# Machine-learning estimates for real and hypothetical materials (not simulated directly)

amorphous Zr52Ti48; ML-r2SCAN (remark: a learned potential made the glass; the modulus is about 15% above a fully relaxed glass's); elastic modulus (E) 69 GPa